Predictions of a model fitted to DFT for possibly hypothetical materials

With ML-r2SCAN, we obtain for WInRb3O3F4 [R3, no. 146] (T/K = 300) a lattice thermal conductivity κl in the absence of isotopic disorder of 0.78 W/m·K.

Calculations on Ga6Sb4Te3 [Imm2, no. 44] with ML-r2SCAN+rVV10 yield a mean κ_lat at 300 K with no phonon–isotope scattering (r2SCAN phonon BTE) of 5.7 W/m·K.

Calculations on CsNaPdC2 [C2/m] (temperature: 300) with ML-r2SCAN yield a mean κ_lat at 300 K with no phonon–isotope scattering (r2SCAN phonon BTE) of 4.4 W/m·K.

Calculations on MgBe15O16 [P3m1] (temperature: 300) with ML-r2SCAN yield a mean κ_lat at 300 K with no phonon–isotope scattering (r2SCAN phonon BTE) of 84 W/m·K.

With ML-r2SCAN, we obtain for Al15Zn8BO32 [R-3m, no. 166] (T/K = 300) a lattice thermal conductivity κl in the absence of isotopic disorder of 19.8 W/m·K.

With ML-r2SCAN+U, we obtain for strontium iron praseodymium oxide (Sr2FePr3O8) [P21, no. 4] (T/K = 300) a lattice thermal conductivity κl in the absence of isotopic disorder of 1.79 W/m·K.

Calculations on Y2MgGeO6 [R3, no. 146] (T/K = 300) with ML-r2SCAN yield a lattice thermal conductivity κl in the absence of isotopic disorder of 6.1 W/m·K.

With ML-r2SCAN+U, we obtain for CaPdC2O6 [C2, no. 5] (T/K = 300) a lattice thermal conductivity κl in the absence of isotopic disorder of 3.6 W/m·K.

Calculations on zinc telluride (ZnTe2) [Pnnm, no. 58] (temperature: 300) with ML-r2SCAN yield a mean κ_lat at 300 K with no phonon–isotope scattering (r2SCAN phonon BTE) of 1.00 W/m·K.

With ML-r2SCAN, we obtain for SbCoHfS4 [P312, no. 149] (T/K = 300) a lattice thermal conductivity κl in the absence of isotopic disorder of 1.60 W/m·K.

Calculations on Al3MgSiP5 [P1, no. 1] (temperature: 300) with ML-r2SCAN+rVV10 yield a mean κ_lat at 300 K with no phonon–isotope scattering (r2SCAN phonon BTE) of 38 W/m·K.

Calculations on InMnSbTe [Pmn21, no. 31] (temperature: 300) with ML-r2SCAN+rVV10 yield a mean κ_lat at 300 K with no phonon–isotope scattering (r2SCAN phonon BTE) of 4.1 W/m·K.